Compound, Symmetry, System, Theory, Remark, Result
tetragonal SnSr3I2, P-4n2, substitutional palladium impurity at the iodine site, ML-DD-RSH-CAM, further charges may be stable, (-1/0) charge transition level above the VBM 0.3 eV
ordered ZnTe0.25S0.75, I-42m, -, ML-r2SCAN, -, modulus of rigidity 32 GPa
"SrS(100) (Fm-3m)/GaGeTe(0001) (R-3m) stack, coincidence cell 2", -, -, ML-r²SCAN+rVV10 with HSE06 band edges, -, Ev(SrS) - Ev(GaGeTe) -0.6 eV
Cs4Zr5O12, P63/mmc, -, ML-r²SCANh, -, total (electronic + ionic) dielectric constant 14
a-Ta0.57In0.35Zn0.08O2.03, -, -, ML-r²SCAN+rVV10, a learned potential made the glass, mass per unit volume 7.5 g/cm³
Ta5N6(0001) (P6_3/mcm) deposited on HfO2(001) (P4_2/nmc), -, -, ML-r²SCAN+rVV10, this method failed a lab check, work of separation per unit area 2.1 J/m^2
MgNiW2O8, P3m1, -, ML-r2SCAN, -, conduction-band effective mass 4 m0
PrFeSn14H3Br12, Cm, -, ML-HSE06, 4f levels left out, estimated bandgap 1.3 eV
PbLuF5, C2/c, -, ML-r2SCAN, -, modulus of rigidity 32 GPa
Na3Cu2GaO6, C2/m, temperature: 300, ML-r2SCAN, -, "lattice contribution to the thermal conductivity at 300 K (directional average, single isotope per element, r2SCAN + BTE) 11 W/m·K"
BP(311) surface, Fm-3m, -, ML-r2SCAN, -, workfunction 5.0 eV
Hf4InC3, P6_3/mmc, -, ML-PBEsol, -, incompressibility 176 GPa
"Ga4GeO8(20-1) (C2/m) with a Cu(111) (Fm-3m) overlayer, coincidence cell 2", -, -, ML-r²SCAN+rVV10 with HSE06 band edges, this method failed a lab check, ΦBn -0.1 eV
Ba2NiSi2O7, C2/c, "(20-1) surface, from the bulk band edges", ML-HSE06, -, valence band maximum below the vacuum level 6.5 eV
V3Pt on AlGaN2(000-1), -, -, ML-r²SCAN with HSE06 band edges, this method failed a lab check, ΦBn 2.0 eV
Cr5O12F6(1-10) surface, P1, -, ML-r²SCAN+rVV10, -, E_surf 0.2 J/m^2
LaTiClF6, P63/mmc, S on F's site, ML-HSE06, further charges may be stable, (0/+1) charge transition level above the VBM 2.4 eV
In0.375Ga0.625N/Al0.1875Ga0.8125N on GaN(10−10), -, -, ML-HSE06 with spin–orbit coupling, this method failed a lab check, Ev(In0.375Ga0.625N) - Ev(Al0.1875Ga0.8125N) 0.5 eV
HfSiO4(100) (I4_1/amd) with a Pd(110) (Fm-3m) overlayer, -, -, ML-r²SCAN+rVV10 with HSE06 band edges, this method failed a lab check, ΦBn 3.3 eV
HfB2(0001) (P6/mmm) deposited on ScAs(100) (Fm-3m), -, -, ML-r²SCAN+rVV10, this method failed a lab check, work of separation per unit area 2.9 J/m^2
Zn4GaAl5S12(001) surface, P1, -, ML-r2SCAN, -, E_surf 0.5 J/m^2
Ge24H16HgMn2N4S6Sb2, P-1, -, ML-r²SCAN+rVV10, -, incompressibility 23 GPa
Li2MnSnS4, Pna2_1, -, ML-HSE06, -, electronic dielectric constant 4.4
TbTi2, Fd-3m, -, ML-r2SCAN, -, electrical resistivity at 300 K 139 uOhm cm